Estimated by a model fitted to DFT

According to estimated HSE06, the Hf-Al pair (HfC–AlSi) in zinc-blende silicon carbide has a binding energy (positive if they attract) (Fermi level at mid-gap) of 1.09 eV.
At the estimated HSE06 level, Si on O's site next to Ti on Sc's site in cubic Sc2O3 in Ia-3 shows a binding energy (positive if they attract) (Fermi level at the conduction band's bottom) of 0.29 eV.
At the ML-predicted HSE06 level, the Se-Mo pair (SeO–MoCe) in cubic ceria shows a binding energy (positive if they attract) (Mo_Ce(+2) + Se_O(+6) → Mo_Ce–Se_O(+8)) of -0.99 eV.
According to ML-predicted HSE06, Hf on Ge's site next to a vacancy of Ge in zinc-blende SiGe in F-43m (an ordered alloy) has a binding energy (positive if they attract) (Fermi level at the conduction band's bottom) of 0.72 eV.
According to ML-predicted HSE06, the Na-Mn pair (Naᵢ–Mnᵢ) in diamond cubic silicon in Fd3̄m, cubic has a binding energy (positive if they attract) (Mn_i(0) + Na_i(+1) → Mn_i–Na_i(+1)) of 0.26 eV.
At the ML-HSE06 level, the Fe-Cl pair (FeAl–ClO) in θ-alumina in C2/m, monoclinic shows a binding energy (positive if they attract) (Cl_O(+1) + Fe_Al(-1) → Cl_O–Fe_Al(0)) of 1.24 eV.
At the estimated HSE06 level, the Co-Co pair (Coᵢ–Coᵢ) in h-boron nitride shows a binding energy (positive if they attract) (Co_i(-1) + Co_i(0) → Co_i–Co_i(-1)) of 1.31 eV.
At the ML-predicted HSE06 level, the Ni-Cu pair (Niᵢ–Cu_Ge) in rutile germanium dioxide in P4₂/mnm, tetragonal shows a binding energy (positive if they attract) (Fermi level at the conduction band's bottom) of 1.54 eV.
According to estimated HSE06, Si on O's site next to interstitial H in hexagonal La2O3 in P-3m1 has a binding energy (positive if they attract) (Si_O(-2) + H_i(-1) → Si_O–H_i(-3)) of 0.14 eV.
At the surrogate HSE06 level, the Si-Ge pair (SiMo–GeMo) in molybdenite (molybdenum disulfide) in P6₃/mmc, hexagonal shows a binding energy (positive if they attract) (Ge_Mo(-2) + Si_Mo(-1) → Ge_Mo–Si_Mo(-3)) of -0.41 eV.
At the surrogate HSE06 level, interstitial N next to interstitial Zr in monoclinic ZrO2 in P21/c shows a binding energy (positive if they attract) (N_i(-2) + Zr_i(0) → N_i–Zr_i(-2)) of 0.92 eV.
According to ML-estimated HSE06, the N-Cl pair (Nᵢ–Cl_O) in β-gallium oxide in C2/m, monoclinic has a binding energy (positive if they attract) (Cl_O(+1) + N_i(+2) → Cl_O–N_i(+3)) of -1.49 eV.
At the estimated HSE06 level, the Sr-P pair (SrIn–PAs) in CuAu-type In₀.₅Ga₀.₅As (an ordered alloy) shows a binding energy (positive if they attract) (Fermi level at the conduction band's bottom) of 0.12 eV.
At the ML-estimated HSE06 level, the Cl-Ti pair (Clᵢ–Ti_Ga) in zinc-blende gallium arsenide shows a binding energy (positive if they attract) (Ti_Ga(0) + Cl_i(0) → Ti_Ga–Cl_i(0)) of 0.83 eV.
At the ML-estimated HSE06 level, the H-Pt pair (Hᵢ–Pt_C) in cubic diamond (carbon) shows a binding energy (positive if they attract) (Pt_C(-1) + H_i(-1) → Pt_C–H_i(-2)) of 1.2 eV.
At the ML-predicted HSE06 level, the O-N pair (Oᵢ–N_O) in monoclinic ordered Hf₀.₅Zr₀.₅O₂ in Pc, monoclinic (an ordered alloy) shows a binding energy (positive if they attract) (N_O(+2) + O_i(0) → N_O–O_i(+2)) of 2.3 eV.